ML estimates for known or invented materials (not first-principles results):

ML-HSE06+SOC run on junction between AlGaAs (75% Al) and In₀.₀₆₂₅Al₀.₆₈₇₅Ga₀.₂₅As, coherently strained to (001)-oriented Al₀.₅Ga₀.₅As₀.₂₅Sb₀.₇₅ (remark: this method failed a lab check) finished: VBM of Al₀.₇₅Ga₀.₂₅As relative to In₀.₀₆₂₅Al₀.₆₈₇₅Ga₀.₂₅As = -0.02 eV
ML-HSE06+SOC run on junction between SiGe (68.75% Ge) and SiGe (21.875% Ge), coherently strained to (001)-oriented Si (remark: this method failed a lab check) finished: VBM of Si₀.₃₁₂₅Ge₀.₆₈₇₅ relative to Si₀.₇₈₁₂₅Ge₀.₂₁₈₇₅ = 0.49 eV
ML-HSE06+SOC run on InP/Cd0.875Mg0.125S on GaP(001) (remark: this method failed a lab check) finished: VBM of InP relative to Cd₀.₈₇₅Mg₀.₁₂₅S = 1.17 eV
ML-HSE06+SOC run on junction between AlGaSb (18.75% Al) and In₀.₈₁₂₅Ga₀.₁₈₇₅As₀.₆₈₇₅Sb₀.₃₁₂₅, coherently strained to (001)-oriented InAs (remark: this method failed a lab check) finished: VBM of Al₀.₁₈₇₅Ga₀.₈₁₂₅Sb relative to In₀.₈₁₂₅Ga₀.₁₈₇₅As₀.₆₈₇₅Sb₀.₃₁₂₅ = 0.22 eV
ML-HSE06+SOC run on junction between GaAsSb (75% Sb) and InP, coherently strained to (001)-oriented In₀.₅Al₀.₅As (remark: this method failed a lab check) finished: VBM of GaAs₀.₂₅Sb₀.₇₅ relative to InP = 1.07 eV
ML-HSE06+SOC run on In0.125Al0.8125Ga0.0625N/Al0.75Ga0.25N on AlN(0001) (remark: this method failed a lab check) finished: VBM of In₀.₁₂₅Al₀.₈₁₂₅Ga₀.₀₆₂₅N relative to Al₀.₇₅Ga₀.₂₅N = 0.23 eV
ML-HSE06+SOC run on GaAs0.875P0.125/AlAs0.1875P0.8125 on InP(001) (remark: this method failed a lab check) finished: VBM of GaAs₀.₈₇₅P₀.₁₂₅ relative to AlAs₀.₁₈₇₅P₀.₈₁₂₅ = 0.72 eV
ML-HSE06+SOC run on In0.3125Ga0.6875As0.8125Sb0.1875/GaSb on InP(001) (remark: this method failed a lab check) finished: VBM of In₀.₃₁₂₅Ga₀.₆₈₇₅As₀.₈₁₂₅Sb₀.₁₈₇₅ relative to GaSb = -0.61 eV
ML-HSE06+SOC run on junction between In₀.₃₁₂₅Ga₀.₆₈₇₅As₀.₇₅Sb₀.₂₅ and InAlP (93.75% In), coherently strained to (001)-oriented In₀.₈₇₅Ga₀.₁₂₅P (remark: this method failed a lab check) finished: VBM of In₀.₃₁₂₅Ga₀.₆₈₇₅As₀.₇₅Sb₀.₂₅ relative to In₀.₉₃₇₅Al₀.₀₆₂₅P = 0.79 eV
ML-HSE06+SOC run on junction between MgSSe (56.25% Se) and In₀.₁₂₅Ga₀.₈₇₅As₀.₈₇₅Sb₀.₁₂₅, coherently strained to (001)-oriented AlP (remark: this method failed a lab check) finished: VBM of MgS₀.₄₃₇₅Se₀.₅₆₂₅ relative to In₀.₁₂₅Ga₀.₈₇₅As₀.₈₇₅Sb₀.₁₂₅ = -2.25 eV
ML-HSE06+SOC run on junction between In₀.₀₆₂₅Al₀.₅₆₂₅Ga₀.₃₇₅N and AlN, coherently strained to (101̄0)-oriented Al₀.₅₆₂₅Ga₀.₄₃₇₅N (remark: this method failed a lab check) finished: VBM of In₀.₀₆₂₅Al₀.₅₆₂₅Ga₀.₃₇₅N relative to AlN = 0.53 eV
ML-HSE06+SOC run on junction between ZnSeTe (56.25% Te) and In₀.₆₂₅Al₀.₃₇₅As₀.₈₇₅Sb₀.₁₂₅, coherently strained to (001)-oriented AlSb (remark: this method failed a lab check) finished: VBM of ZnSe₀.₄₃₇₅Te₀.₅₆₂₅ relative to In₀.₆₂₅Al₀.₃₇₅As₀.₈₇₅Sb₀.₁₂₅ = -0.26 eV
ML-HSE06+SOC run on HgS/Hg0.5Zn0.1875Mg0.3125S0.1875Se0.8125 on In0.625Al0.375P(110) (remark: this method failed a lab check) finished: VBM of HgS relative to Hg₀.₅Zn₀.₁₈₇₅Mg₀.₃₁₂₅S₀.₁₈₇₅Se₀.₈₁₂₅ = 0.07 eV
ML-HSE06+SOC run on junction between In₀.₁₂₅Al₀.₈₇₅As₀.₇₅P₀.₂₅ and InGaAs (18.75% In), coherently strained to (110)-oriented GaAs (remark: this method failed a lab check) finished: VBM of In₀.₁₂₅Al₀.₈₇₅As₀.₇₅P₀.₂₅ relative to In₀.₁₈₇₅Ga₀.₈₁₂₅As = -0.67 eV
ML-HSE06+SOC run on junction between In₀.₅₆₂₅Ga₀.₄₃₇₅P₀.₉₃₇₅Sb₀.₀₆₂₅ and In₀.₇₅Ga₀.₂₅P₀.₇₅Sb₀.₂₅, coherently strained to (001)-oriented InP (remark: this method failed a lab check) finished: VBM of In₀.₅₆₂₅Ga₀.₄₃₇₅P₀.₉₃₇₅Sb₀.₀₆₂₅ relative to In₀.₇₅Ga₀.₂₅P₀.₇₅Sb₀.₂₅ = -0.24 eV
ML-HSE06+SOC run on junction between In₀.₃₁₂₅Al₀.₆₈₇₅As₀.₅P₀.₅ and SiGe (87.5% Ge), coherently strained to (001)-oriented Si₀.₅₃₁₂₅Ge₀.₄₆₈₇₅ (remark: this method failed a lab check) finished: VBM of In₀.₃₁₂₅Al₀.₆₈₇₅As₀.₅P₀.₅ relative to Si₀.₁₂₅Ge₀.₈₇₅ = -1.01 eV
ML-HSE06+SOC run on GaSb/In0.75Ga0.25As0.5P0.5 on InP(001) (remark: this method failed a lab check) finished: VBM of GaSb relative to In₀.₇₅Ga₀.₂₅As₀.₅P₀.₅ = 1.02 eV
ML-HSE06+SOC run on junction between AlAsSb (18.75% Sb) and GaAlP (62.5% Ga), coherently strained to (001)-oriented In₀.₆₂₅Ga₀.₃₇₅P (remark: this method failed a lab check) finished: VBM of AlAs₀.₈₁₂₅Sb₀.₁₈₇₅ relative to Ga₀.₆₂₅Al₀.₃₇₅P = 0.22 eV
ML-HSE06+SOC run on junction between GaAs and Al₀.₆₈₇₅Ga₀.₃₁₂₅As₀.₇₅Sb₀.₂₅, coherently strained to (001)-oriented GaSb (remark: this method failed a lab check) finished: VBM of GaAs relative to Al₀.₆₈₇₅Ga₀.₃₁₂₅As₀.₇₅Sb₀.₂₅ = 0.23 eV
ML-HSE06+SOC run on In0.4375Ga0.5625As0.6875P0.3125/AlP on GaAs(110) (remark: this method failed a lab check) finished: VBM of In₀.₄₃₇₅Ga₀.₅₆₂₅As₀.₆₈₇₅P₀.₃₁₂₅ relative to AlP = 0.94 eV
ML-HSE06+SOC run on junction between MgS and ZnMgS (50% Zn), coherently strained to (110)-oriented GaAs (remark: this method failed a lab check) finished: VBM of MgS relative to Zn₀.₅Mg₀.₅S = -0.59 eV
ML-HSE06+SOC run on Hg0.5Zn0.5S/In0.3125Al0.6875As0.75Sb0.25 on CdS0.125Se0.875(001) (remark: this method failed a lab check) finished: VBM of Hg₀.₅Zn₀.₅S relative to In₀.₃₁₂₅Al₀.₆₈₇₅As₀.₇₅Sb₀.₂₅ = -0.68 eV
ML-HSE06+SOC run on AlAs0.6875P0.3125/ZnS0.625Se0.375 on GaAs(001) (remark: this method failed a lab check) finished: VBM of AlAs₀.₆₈₇₅P₀.₃₁₂₅ relative to ZnS₀.₆₂₅Se₀.₃₇₅ = 0.59 eV
ML-HSE06+SOC run on junction between Al₀.₁₈₇₅Ga₀.₈₁₂₅As₀.₄₃₇₅P₀.₅₆₂₅ and InGaAs (62.5% In), coherently strained to (110)-oriented Al₀.₈₇₅Ga₀.₁₂₅Sb (remark: this method failed a lab check) finished: VBM of Al₀.₁₈₇₅Ga₀.₈₁₂₅As₀.₄₃₇₅P₀.₅₆₂₅ relative to In₀.₆₂₅Ga₀.₃₇₅As = 0.00 eV
ML-HSE06+SOC run on junction between GaAsP (81.25% P) and AlSb, coherently strained to (001)-oriented In₀.₁₈₇₅Ga₀.₈₁₂₅As (remark: this method failed a lab check) finished: VBM of GaAs₀.₁₈₇₅P₀.₈₁₂₅ relative to AlSb = -0.71 eV
ML-HSE06+SOC run on junction between InAs and InGaAs (25% In), coherently strained to (001)-oriented In₀.₃₁₂₅Ga₀.₆₈₇₅As (remark: this method failed a lab check) finished: VBM of InAs relative to In₀.₂₅Ga₀.₇₅As = 0.21 eV
ML-HSE06+SOC run on junction between Al₀.₃₇₅Ga₀.₆₂₅P₀.₀₆₂₅Sb₀.₉₃₇₅ and MgSeTe (25% Te), coherently strained to (001)-oriented ZnTe (remark: this method failed a lab check) finished: VBM of Al₀.₃₇₅Ga₀.₆₂₅P₀.₀₆₂₅Sb₀.₉₃₇₅ relative to MgSe₀.₇₅Te₀.₂₅ = 1.82 eV
ML-HSE06+SOC run on junction between In₀.₃₁₂₅Al₀.₆₈₇₅As₀.₆₈₇₅Sb₀.₃₁₂₅ and InAlAs (50% In), coherently strained to (001)-oriented InAs (remark: this method failed a lab check) finished: VBM of In₀.₃₁₂₅Al₀.₆₈₇₅As₀.₆₈₇₅Sb₀.₃₁₂₅ relative to In₀.₅Al₀.₅As = 0.19 eV
ML-HSE06+SOC run on junction between InAsSb (31.25% Sb) and InAs, coherently strained to (110)-oriented InP (remark: this method failed a lab check) finished: VBM of InAs₀.₆₈₇₅Sb₀.₃₁₂₅ relative to InAs = 0.44 eV
ML-HSE06+SOC run on junction between ZnCdTe (62.5% Zn) and ZnMgTe (75% Zn), coherently strained to (001)-oriented ZnTe (remark: this method failed a lab check) finished: VBM of Zn₀.₆₂₅Cd₀.₃₇₅Te relative to Zn₀.₇₅Mg₀.₂₅Te = 0.24 eV
ML-HSE06+SOC run on junction between In₀.₅₆₂₅Ga₀.₄₃₇₅As₀.₁₈₇₅P₀.₈₁₂₅ and GaAsP (31.25% P), coherently strained to (001)-oriented GaAs (remark: this method failed a lab check) finished: VBM of In₀.₅₆₂₅Ga₀.₄₃₇₅As₀.₁₈₇₅P₀.₈₁₂₅ relative to GaAs₀.₆₈₇₅P₀.₃₁₂₅ = -0.20 eV
ML-HSE06+SOC run on junction between SiGe (28.125% Ge) and SiGe (87.5% Ge), coherently strained to (001)-oriented Si (remark: this method failed a lab check) finished: VBM of Si₀.₇₁₈₇₅Ge₀.₂₈₁₂₅ relative to Si₀.₁₂₅Ge₀.₈₇₅ = -0.63 eV